{"formula": "CaMnOS", "sg": "P63/mmc", "xc": "ML-r2SCAN meta-GGA", "spacing between the uppermost valence band and the next one of like spin [eV]": 0.001}
{"formula": "pyrochlore gadolinium ruthenate", "xc": "ML-r2SCAN meta-GGA", "spacing between the uppermost valence band and the next one of like spin [eV]": 0.021}
{"formula": "cubic AgAlCr4S8", "sg": "F-43m", "xc": "ML-r2SCAN+rVV10", "spacing between the uppermost valence band and the next one of like spin [eV]": 0.000}
{"formula": "tetragonal CuGaAlO4", "sg": "P4122", "xc": "ML-r2SCAN+U", "spacing between the uppermost valence band and the next one of like spin [eV]": 0.001}
{"formula": "monoclinic ScLiV4O12", "sg": "P21/c", "xc": "ML-r2SCAN meta-GGA", "spacing between the uppermost valence band and the next one of like spin [eV]": 0.000}
{"formula": "monoclinic Cs12CrGa3Cu18O21", "sg": "C2/c", "xc": "ML-r2SCAN+U", "spacing between the uppermost valence band and the next one of like spin [eV]": 0.007}
{"formula": "trigonal LiYCr2Ag2F12", "sg": "P-3m1", "xc": "ML-r2SCAN+U", "spacing between the uppermost valence band and the next one of like spin [eV]": 0.000}
{"formula": "triclinic C20Cs16FeN6O10", "sg": "P-1", "xc": "ML-r2SCAN+rVV10", "spacing between the uppermost valence band and the next one of like spin [eV]": 0.023}
{"formula": "monoclinic Ca2NiNb2O8", "sg": "C2/c", "xc": "ML-r2SCAN+U", "spacing between the uppermost valence band and the next one of like spin [eV]": 0.017}
{"formula": "monoclinic KNaMnO2", "sg": "C2/m", "xc": "ML-r2SCAN+U", "spacing between the uppermost valence band and the next one of like spin [eV]": 0.014}
{"formula": "monoclinic ZrVSi2Ge2O11", "sg": "P21/c", "xc": "ML-r2SCAN+U", "spacing between the uppermost valence band and the next one of like spin [eV]": 0.003}
{"formula": "monoclinic Na2Co2AsS6", "sg": "C2/m", "xc": "ML-r2SCAN meta-GGA", "spacing between the uppermost valence band and the next one of like spin [eV]": 0.186}
{"formula": "monoclinic GdWO4", "sg": "P21/c", "xc": "ML-r2SCAN+U", "spacing between the uppermost valence band and the next one of like spin [eV]": 0.004}
{"formula": "Ba2Sr2PrGdMn2H16", "sg": "P21/c", "xc": "ML-r2SCAN meta-GGA", "spacing between the uppermost valence band and the next one of like spin [eV]": 0.007}
{"formula": "K2CeScSe4", "sg": "P2/m", "xc": "ML-r2SCAN+rVV10", "spacing between the uppermost valence band and the next one of like spin [eV]": 1.716}
{"formula": "C10H8Cl2MnRh2", "sg": "Pban", "xc": "ML-r2SCAN+rVV10", "spacing between the uppermost valence band and the next one of like spin [eV]": 0.002}
{"formula": "BaPbCr2O5", "sg": "P1", "xc": "ML-r2SCAN+U", "spacing between the uppermost valence band and the next one of like spin [eV]": 0.163}
{"formula": "monoclinic CuCd5Cl12", "sg": "C2/m", "xc": "ML-r2SCAN+U+rVV10", "spacing between the uppermost valence band and the next one of like spin [eV]": 0.255}
{"formula": "monoclinic BaLi10NpFe7O21", "sg": "C2/c", "xc": "ML-r2SCAN+U", "spacing between the uppermost valence band and the next one of like spin [eV]": 0.016}
{"formula": "monoclinic Ca3Cr2GeW3O18", "sg": "P21/c", "xc": "ML-r2SCAN meta-GGA", "spacing between the uppermost valence band and the next one of like spin [eV]": 0.001}
{"formula": "monoclinic Mg3AgRu2O8", "sg": "C2/m", "xc": "ML-r2SCAN meta-GGA", "spacing between the uppermost valence band and the next one of like spin [eV]": 0.160}
{"formula": "Ca2Gd(BO3)2Cl", "sg": "P21/m", "xc": "ML-r2SCAN meta-GGA", "spacing between the uppermost valence band and the next one of like spin [eV]": 0.020}
{"formula": "monoclinic C14H14Cl2MnN4", "sg": "P21", "xc": "ML-r2SCAN+rVV10", "spacing between the uppermost valence band and the next one of like spin [eV]": 0.004}
{"formula": "monoclinic Y2Fe2Ag2HgBr14", "sg": "C2/m", "xc": "ML-r2SCAN+U+rVV10", "spacing between the uppermost valence band and the next one of like spin [eV]": 0.034}
{"formula": "monoclinic Ca6Co3GaO12", "sg": "C2", "xc": "ML-r2SCAN+U", "spacing between the uppermost valence band and the next one of like spin [eV]": 0.020}
{"formula": "orthorhombic Ce3CuMoS7", "sg": "Ama2", "xc": "ML-r2SCAN meta-GGA", "spacing between the uppermost valence band and the next one of like spin [eV]": 0.004}
{"formula": "rhombohedral ordered Na0.5Li1.5LaCeSe4", "sg": "R-3m", "xc": "ML-r2SCAN meta-GGA", "spacing between the uppermost valence band and the next one of like spin [eV]": 0.984}
{"formula": "hexagonal TlFeO(CO3)", "sg": "P-62m", "xc": "ML-r2SCAN+U+rVV10", "spacing between the uppermost valence band and the next one of like spin [eV]": 0.018}
{"formula": "triclinic Sr7Ir4O19", "sg": "P-1", "xc": "ML-r2SCAN meta-GGA", "spacing between the uppermost valence band and the next one of like spin [eV]": 0.006}
{"formula": "ZnNpO2", "sg": "P21/c", "xc": "ML-r2SCAN meta-GGA", "spacing between the uppermost valence band and the next one of like spin [eV]": 0.008}
{"formula": "CsMnF3", "sg": "I4/mcm", "xc": "ML-r2SCAN+U", "spacing between the uppermost valence band and the next one of like spin [eV]": 0.000}
{"formula": "triclinic RbEuThPSe7", "sg": "P-1", "xc": "ML-r2SCAN+rVV10", "spacing between the uppermost valence band and the next one of like spin [eV]": 0.011}